These calculated values have been blurred a little, so none is exact.

The approximate DFT-HSE06 result for the E$_c$ − ε(0/−1) of Te$_\text{Sb}$–V$_\text{Ga}$ in zincblende GaSb is about 0.71 eV.
If approximate DFT-r2SCAN is used for tantalum interstitial migration in rutile TiO$_2$ (P4$_2$/mnm, q = +5) (remark: r2SCAN's barrier changed by -0.34 eV from the smaller supercell to the larger, so it may not be converged in the cell's size; In r2SCAN another form that isn't compact lies up to 0.2 eV below the one that the barrier counts from), the resulting migration barrier ΔE$_m$ in all three dimensions (upper limit) is 1.40 eV.
At the approximate dielectric-dependent hybrid + spin-orbit coupling level, the valence band offset (first layer relative to the second layer) for the KNbO$_3$–SrSn$_{0.5}$Ti$_{0.5}$O$_3$ heterointerface, pseudomorphic on GdScO$_3$(001) is about 0.39 eV.
Here the minimum segregation energy for aluminum containing dissolved oxygen at 850 kelvin is given by approximate DFT-r2SCAN as -0.31 eV.
Based on approximate DFT-r2SCAN, the interface segregation energy E$_{seg}$ with respect to bulk Si for a substitutional Te impurity (Ge or Si site) at the Si$_{0.5}$Ge$_{0.5}$-on-Si(111) interface (areal density 0.65 × 10¹⁴ cm⁻²) (remark: the alloy is an ordered stand-in) is estimated at about 0.0 eV.
